{"compound": "monoclinic FeLi₃O₈Pa₂", "space_group": "C2/c, monoclinic", "method": "ML-r²SCAN+U", "elastic constant (C66) [GPa]": 49.1}
{"compound": "orthorhombic C₂GeN₂Ru₁₆Sn", "space_group": "Immm, orthorhombic", "method": "ML-r²SCAN+rVV10", "elastic constant (C66) [GPa]": 160.6}
{"compound": "tetragonal F₅GeHf", "space_group": "P4/mmm, tetragonal", "method": "ML-r²SCAN", "elastic constant (C66) [GPa]": 18.6}
{"compound": "tetragonal zirconium(IV) molybdate (ZrMo₂O₈)", "space_group": "P4̄m2, tetragonal", "method": "ML-r²SCAN", "elastic constant (C66) [GPa]": 48.5}
{"compound": "orthorhombic CoMoP", "space_group": "Pnma, orthorhombic", "method": "ML-r²SCAN", "elastic constant (C66) [GPa]": 164.6}
{"compound": "MgCuSn4", "space_group": "Cmmm", "method": "ML-r²SCAN", "elastic constant (C66) [GPa]": 10.1}
{"compound": "triclinic HfO₆PdSr₃", "space_group": "P1̄, triclinic", "method": "ML-r²SCAN", "elastic constant (C66) [GPa]": 57.6}
{"compound": "AsAlS2", "space_group": "P2/c", "method": "ML-r²SCAN", "elastic constant (C66) [GPa]": 21.2}
{"compound": "monoclinic Fe₃Ge₃Mo₂W", "space_group": "Cc, monoclinic", "method": "ML-r²SCAN", "elastic constant (C66) [GPa]": 101.3}
{"compound": "tetragonal Fe₂Hf₃Ni", "space_group": "P4/mmm, tetragonal", "method": "ML-r²SCAN", "elastic constant (C66) [GPa]": 59.9}
{"compound": "orthorhombic As₄Cu₂NaSr", "space_group": "Amm2, orthorhombic", "method": "ML-r²SCAN", "elastic constant (C66) [GPa]": 22.4}
{"compound": "CuRhZn", "space_group": "P4/nmm", "method": "ML-r²SCAN", "elastic constant (C66) [GPa]": 86.6}
{"compound": "triclinic B₂₄GeMg₆Si₅", "space_group": "P1, triclinic", "method": "ML-r²SCAN", "elastic constant (C66) [GPa]": 116.6}
{"compound": "orthorhombic Ge₇Mg₂Rh₉Zr₄", "space_group": "Cmmm, orthorhombic", "method": "ML-r²SCAN", "elastic constant (C66) [GPa]": 80.6}
{"compound": "Y2TaO4(AsO4)", "space_group": "I-4m2", "method": "ML-r²SCAN+U", "elastic constant (C66) [GPa]": 24.0}
{"compound": "tetragonal As₂SYb₄", "space_group": "I4/mmm, tetragonal", "method": "ML-r²SCAN", "elastic constant (C66) [GPa]": 32.0}